Mg3 Pt1 S4 (space group R3) | ML-r2SCANh | high-frequency dielectric constant: 5.93
Cs2Al2As2O7 (space group Imm2) | ML-DFT-HSE06 | high-frequency dielectric constant: 2.69
Hf2 O9 V2 (space group Cmce) | ML-DFT-r2SCAN | high-frequency dielectric constant: 4.20
Ca5 Mo3 O14 S2 Se3 (space group Cmcm) | ML-r2SCAN and HSE06 | high-frequency dielectric constant: 4.03
Ba1 Br1 F5 Sn2 (space group Pmma) | ML-DFT-HSE06 | high-frequency dielectric constant: 3.34
Al3 Ga2 Ge10 P5 Sb1 V1 (space group Cc) | ML-DFT-HSE06 | high-frequency dielectric constant: 13.0
α-Hg2Te2O7 | ML-r2SCANh | high-frequency dielectric constant: 4.56
Nb1 O4 Sb1 (space group Pna21) | ML-DFT-HSE06 | high-frequency dielectric constant: 5.28
Ba1 Br1 F5 Ni2 (space group P4/nmm) | ML-DFT-HSE06 | high-frequency dielectric constant: 2.83
Br10 O1 Po2 Ta2 Te2 (space group P-1) | ML-r2SCAN and r2SCAN+rVV10 | high-frequency dielectric constant: 6.47
O5 Zr2 (space group P21) | ML-DFT-r2SCAN | ε_∞ (r2SCAN): 4.72
K1 La1 Nb4 O12 (space group Pmc21) | ML-DFT-r2SCAN | high-frequency dielectric constant: 5.05
As1 O8 P1 Pb2 Pd1 (space group P21/c) | ML-DFT-r2SCAN | high-frequency dielectric constant: 4.71
Ge4 Lu6 O17 (space group P2/c) | ML-DFT-r2SCAN | high-frequency dielectric constant: 3.43
Se4 Si1 Sr2 (space group Pnma) | ML-DFT-r2SCAN | ε_∞ (r2SCAN): 4.46
HgZn7Se8 (space group F-43m) | ML-DFT-r2SCAN | high-frequency dielectric constant: 6.93
Sr2Mn3O8 (space group C2/m) | ML-r2SCAN and r2SCAN+rVV10 | high-frequency dielectric constant: 5.24
Zn2TiO(PO4)2 (space group I4cm) | ML-r2SCAN+U and HSE06 | high-frequency dielectric constant: 2.78
NaBaHgSb (space group P4/nmm) | ML-r2SCAN and r2SCAN+rVV10 | high-frequency dielectric constant: 15.6
Co1 Eu1 H4 (space group Cmc21) | ML-r2SCAN and HSE06 | high-frequency dielectric constant: 7.20
ZnMnWO6 (space group P42nm) | ML-DFT-HSE06 | high-frequency dielectric constant: 6.20
Ra3Sr4O7 (space group Immm) | ML-DFT-HSE06 | high-frequency dielectric constant: 3.62
Al1 Cd2 F7 (space group P21/c) | ML-DFT-r2SCAN | ε_∞ (r2SCAN): 2.40
I1 Mg6 Nb2 O13 V1 (space group Cc) | ML-r2SCAN and HSE06 | high-frequency dielectric constant: 3.74
SiSnGeS6 (space group P3) | ML-DFT-HSE06 | high-frequency dielectric constant: 5.64
Ni2 O5 Zr1 (space group P1) | ML-DFT-HSE06 | high-frequency dielectric constant: 6.48
Li1 O6 Ra2 Re1 (space group Fm-3m) | ML-DFT-HSE06 | high-frequency dielectric constant: 4.25
Br1 O10 Sn1 Ta2 Y3 (space group P-1) | ML-HSE06, on the structure from r2SCAN | high-frequency dielectric constant: 4.28
H3 Mg46 N31 (space group P1) | ML-DFT-r2SCAN | high-frequency dielectric constant: 5.10
Cu2 Ge1 S4 Zn1 (space group Pmn21) | ML-r2SCANh | high-frequency dielectric constant: 6.81
ReH8C9Br2O5 (space group P1) | ML-DFT-r2SCAN | ε_∞ (r2SCAN): 3.07
Cu1 Nb2 O6 (space group I4/m) | ML-DFT-HSE06 | high-frequency dielectric constant: 4.64